Ta2Nb9Sn (space group P4/mmm) by ML-DFT (r2SCAN) => ε″ (interband, 5 eV) 15.0
NiCo<sub>9</sub>Fe<sub>2</sub>Sc<sub>6</sub> (space group Immm, #71) by ML-DFT (r2SCAN) => ε″ (interband, 5 eV) 7.70